Compound  Symmetry  Functional  Permittivity at 633 nm (ε1)
CaPd  Cmcm  ML-DFT (r2SCAN)  -5.2